Estimated by a model fitted to DFT

{"compound": "baddeleyite-type hafnium oxide", "system": "V_Hf–In_Hf center", "method": "ML-predicted HSE06", "remark": "shallow levels aren't counted", "transition level above valence band (-3/-5) [eV]": 2.44}
{"compound": "3C-SiC", "space_group": "F-43m", "system": "Sn on Si's site next to interstitial H", "method": "ML-HSE06", "binding energy (positive if they attract) (Sn_Si(0) + H_i(-1) → Sn_Si–H_i(-1)) [eV]": 0.1}
{"compound": "gallium nitride", "system": "Cu_i–As_N center", "method": "ML-estimated HSE06", "binding energy (positive if they attract) (Fermi level at the valence band's top) [eV]": -0.02}
{"compound": "anatase (titanium dioxide)", "system": "K_i–N_O center", "method": "ML-HSE06", "binding energy (positive if they attract) (N_O(+5) + K_i(+1) → N_O–K_i(+6)) [eV]": -0.37}
{"compound": "monoclinic zirconia", "system": "Ca_Zr–Ba_Zr center", "method": "ML-estimated HSE06", "remark": "shallow levels aren't counted", "transition level below conduction band (-2/-4) [eV]": 2.94}
{"compound": "monoclinic gallium oxide", "system": "H_i–K_Ga center", "method": "surrogate HSE06", "binding energy (positive if they attract) (K_Ga(-1) + H_i(+1) → K_Ga–H_i(0)) [eV]": 1.12}
{"compound": "boron nitride", "space_group": "F-43m", "system": "vanadium in an interstitial position neighboring a Fe substitutional on B", "method": "estimated HSE06", "binding energy (positive if they attract) (Fe_B(0) + vanadium_i(+2) → Fe_B–vanadium_i(+2)) [eV]": 1.45}
{"compound": "rhombohedral LaAlO3", "space_group": "R-3c", "system": "Ag on Al's site next to Hf on Al's site", "method": "estimated HSE06", "binding energy (positive if they attract) (Fermi level at mid-gap) [eV]": 0.42}
{"compound": "β-silicon nitride", "system": "diffusion of interstitial Sb, q = +1", "method": "ML-HSE06", "migration barrier [eV]": 0.09}
{"compound": "bixbyite indium oxide", "space_group": "Ia-3", "system": "Cu_In–Ca_In center", "method": "ML-predicted HSE06", "binding energy (positive if they attract) (between neutral defects) [eV]": 0.85}
{"compound": "silicon", "system": "F_i–Pd_Si center", "method": "ML-predicted HSE06", "binding energy (positive if they attract) (Fermi level at the conduction band's bottom) [eV]": 0.65}
{"compound": "SiO2", "space_group": "P3221", "system": "As migration by the vacancy mechanism, α-quartz, on O's site, paired with a vacancy of O, charge +1", "method": "estimated r2SCAN", "migration barrier [eV]": 3.93}
{"compound": "aluminum nitride", "system": "Mn_i–V_Al center", "method": "ML-predicted HSE06", "remark": "shallow levels aren't counted", "transition level above valence band (0/-1) [eV]": 3.01}
{"compound": "cubic BAs", "system": "C-on-B substitution adjacent to a Cu-on-B substitution", "method": "estimated HSE06", "binding energy (positive if they attract) (between neutral defects) [eV]": 1.8}
{"compound": "C", "space_group": "Fd-3m", "system": "Au on C's site next to O on C's site", "method": "ML-predicted HSE06", "binding energy (positive if they attract) (between neutral defects) [eV]": 5.13}
{"compound": "hcp titanium", "system": "diffusion of the Na_Ti-V_Ti complex", "method": "ML-estimated r2SCAN", "migration barrier [eV]": 0.94}
{"compound": "zinc-blende InP", "space_group": "F-43m", "system": "Cd on In's site next to Ni on In's site", "method": "ML-HSE06", "binding energy (positive if they attract) (Cd_In(-1) + Ni_In(0) → Cd_In–Ni_In(-1)) [eV]": 0.11}
{"compound": "Al2O3", "space_group": "R-3c", "system": "Fe migration by the vacancy mechanism, corundum, on Al's site, paired with a vacancy of Al, charge -4", "method": "ML-HSE06", "migration barrier [eV]": 2.34}